Calculated results with some random noise added

The Sn_Si-N_i complex in diamond cubic Si (Fd-3m) was studied in approximate HSE06, where its binding energy (attraction positive) for Sn_Si(0) + N_i(+1) → Sn_Si–N_i(+1) equals 0.69 eV. N on C's site next to O on C's site in 4H-SiC (P63mc) was studied in approximate HSE06, where its binding energy of the +2 complex equals -0.37 eV. Within approximate HSE06, a single O interstitial and the S_O substitutional defect side by side in baddeleyite-type HfO2 (remark: S_O–O_i(0) has rearranged away from the named sites) is found to have a ε(0/-2) above the valence band maximum of 3.5 eV. Within approximate HSE06, a single Y atom replacing Zr directly beside one Cl atom in place of a host O atom in monoclinic ZrO2 (remark: the host may rearrange around Cl_O–Y_Zr(+2)) is found to have a thermodynamic charge transition level (+2/0) from the valence band of 1.29 eV. Be on Ga's site next to F on N's site in wurtzite GaN was studied in approximate HSE06, where its binding energy (positive if they attract) (Fermi level at the valence band's top) equals 1.57 eV. Within approximate HSE06, a complex of Zr occupying one Al site and the La-on-Al substitution at nearest-neighbour separation in α-Al2O3 is found to have a pair binding energy (La_Al(0) + Zr_Al(0) → La_Al–Zr_Al(0)) of 0.3 eV. Within approximate HSE06, a vacancy left by a missing N atom as a nearest neighbour of Zr substituting for Al in wurtzite AlN is found to have a transition level above valence band (+2/+1) of 2.77 eV.